Estimated by a model fitted to DFT

crystal; functional; remark; work of separation W_sep [J m⁻²]
ZrW₂(111) (Fd-3m)/ScPt₃(100) (Pm-3m); surrogate r²SCAN+rVV10; -; 5.5
NiSb(10-10) (P6₃/mmc)/ZrTe₂(0001) (P-3m1); surrogate r²SCAN+rVV10; -; 0.4
MgGeP₂(110) (I-42d)/GeF₂(100) (P2₁2₁2₁); surrogate r²SCAN+rVV10; -; 0.7
Ti₂GaC(0001) (P6₃/mmc)/Mo₂B(211) (I4/mcm); surrogate r²SCAN+rVV10; -; 5.2
Pm-3m Na3OCl(100) on Fm-3m SnF3(100); surrogate r²SCAN+rVV10; -; 1.1
VP(10-10) (P6₃/mmc)/NaScO₂(10-14) (R-3m); surrogate r²SCAN+rVV10; this method failed a lab check: work of separation; 0.5
Ge₂As₂Te₅(0001) (P-3m1)/MoS₂(0001) (R3m); surrogate r²SCAN+rVV10; -; 0.3
Cu₂CdGeTe₄(001) (I-42m)/BaTiO₃(100) (P4mm); surrogate r²SCAN+rVV10; -; 0.5
NiGe(101) (Pnma)/Ir(111) (Fm-3m); surrogate r²SCAN+rVV10; -; 4.1
Fm-3m Ir(100) on Pm-3m KHgF3(110); surrogate r²SCAN+rVV10; this method failed a lab check: work of separation; 1.9
Ge(110) (Fd-3m)/BaSrTi₂O₆(110) (I4mm) [perovskite (100)]; surrogate r²SCAN+rVV10; -; 0.8
Ir₂P(110) (Fm-3m)/FePt(001) (P4/mmm); surrogate r²SCAN+rVV10; -; 4.8
CdF₂(110) with a Pt(001) overlayer; surrogate r²SCAN+rVV10; this method failed a lab check: a work of adhesion's change between two substrates; 1.1
Pm-3m NbIr3(111) on R-3 In6WO12(0001); surrogate r²SCAN+rVV10; this method failed a lab check: work of separation; 1.8
LaMg₃(111) (Fm-3m)/ZrB₁₂(111) (Fm-3m); surrogate r²SCAN+rVV10; -; 4.2
NiGe(001) (Pnma)/TiRe(110) (Pm-3m); surrogate r²SCAN+rVV10; -; 3.9
CaSb₂O₆(10-11) (P-31m)/MgGeAs₂(110) (I-42d); surrogate r²SCAN+rVV10; -; 1.1
Pm-3m BaMoO3(110) on Pa-3 SrN2O6(110); surrogate r²SCAN+rVV10; this method failed a lab check: work of separation; 0.9
In(101) on MoO2(−101) (tugarinovite structure); surrogate r²SCAN+rVV10; this method has passed no lab check, and failed one on pairs that react; 0.7
TiSi(001) (Pnma)/YRh₂(110) (Fd-3m); surrogate r²SCAN+rVV10; -; 3.7
Ta₃Al₂C(100) (P4₁32)/Ti₃Ge(110) (I-4); surrogate r²SCAN+rVV10; -; 3.7
Pt₃Ge(101) (I4/mcm)/SiO₂(10-10) (P3₂21); surrogate r²SCAN+rVV10; this method failed a lab check: work of separation; 2.1
CuZn(110) on Al2SiO5(001) (andalusite structure); surrogate r²SCAN+rVV10; this method failed a lab check: a work of adhesion's change between two substrates; 0.8
Mo₅Si₃(100) (I4/mcm)/TiSi(210) (Pnma); surrogate r²SCAN+rVV10; -; 3.9